ML estimates for known or invented materials (not first-principles results)

Ba5Ta2W2O13 [Cmcm, orthorhombic], neutral O vacancy, O-rich limit; ML-r²SCAN; formation enthalpy 5.98 eV
Fe2NbTe3 [P2_1/m, monoclinic], (001) face; ML-r2SCAN+rVV10; workfunction 4.55 eV
Au(111) on top of Ti-ended Ti5Si3(10−11); ML-r2SCAN+rVV10 (remark: this method failed a lab check); reversible work per unit area to separate the interface into two free surfaces 3.35 J/m2
amorphous 70.3TiO2–9.9Sc2O3–19.8SiO2 (mol%); ML-r2SCAN+rVV10 (remark: a learned potential made the glass); Young modulus 111 GPa
Rb5AlZn2Bi2P2 [P2_1/c, monoclinic]; ML-r2SCAN+rVV10; hole effective mass m_p* 0.93 m_0
Ba6CaI2F12 [P-6, hexagonal], (12-30) face, from the bulk band edges; ML-r²SCAN; E_vac − E_VBM 5.59 eV
Cu2BeSnO4 [P2/m, monoclinic]; ML-r2SCAN+U; formation energy -1.61 eV atom⁻¹
HfO2 [P2_1/c, monoclinic], substitutional Sm impurity at the Hf site, under the most favorable growth conditions for the defect; ML-r2SCAN with HSE06 band edges (remark: further charges may be stable); defect formation energy E^f for a mid-gap Fermi level 0.41 eV
K2Na4Be2O5 [P42/mnm], F on O's site; ML-HSE06 (remark: further charges may be stable); (+/0) level relative to the valence band maximum 4.05 eV
TiNb2C2 [C2/m]; ML-r²SCAN; formation energy -0.68 eV atom⁻¹
MgGeO3 [Pnma, orthorhombic], native Mg interstitial; ML-r2SCAN with HSE06 band edges (remark: further charges may be stable); (+/0) level relative to the valence band maximum 4.66 eV
largely disordered AgOs on amorphous HfO2 with 4.5 O/nm² between them; ML-r²SCAN (remark: a learned potential made the glass); W_sep (unrelaxed) 2.37 J/m2
Nb3V3Sb2 [Pmm2, orthorhombic], (012) face; ML-r2SCAN+rVV10; workfunction 4.05 eV
Nb3S [Pm-3n, cubic], one niobium and one sulfur atom with their lattice sites swapped, charge: 0; ML-r²SCAN; antisite pair formation energy (nearby sites) 2.39 eV
Bi2La2US6 [C2/m, monoclinic]; ML-r2SCAN+rVV10; formation energy -1.59 eV atom⁻¹
VNi2Ga in contact with AlN(0001); ML-r²SCAN; γ_int 2.19 J/m2
K3BeZn2B9H36 [Pm, monoclinic]; ML-r²SCAN; hole effective mass m_p* 6.3 m_0
amorphous 49.1SiO2–33.9SrO–17B2O3 (mol%); ML-r2SCAN+rVV10 (remark: a learned potential made the glass); ρ 3.03 g/cm^3
tetragonal RuO2(100)/cubic CdS(110), coincidence cell 2; ML-r2SCAN+rVV10 (remark: this method failed a lab check); work per unit area to separate the interface into two free surfaces 0.76 J/m2
CaHfCu4O5 [P2_12_12_1, orthorhombic]; ML-HSE06; estimated band gap E_g 2.80 eV
Ba15CoO16 [P4/mmm]; ML-r2SCAN+U; formation energy -2.69 eV atom⁻¹
ErAu on α-Ga2O3(11-20); ML-r²SCAN; γ_int -5.02 J/m2
Na4Li4Be2Si2SnSe12 [I-4, tetragonal]; ML-r2SCAN+rVV10; shear modulus G 13.3 GPa
MgCd3O4 [Cm, monoclinic]; ML-HSE06 with spin-orbit coupling where it matters, over all directions; effective mass of electrons 0.210 m_0